Ir2YSi (010) (Cmcm); ML-DFT-r2SCAN; mean of the two principal surface stresses (tension positive): 1.4 N/m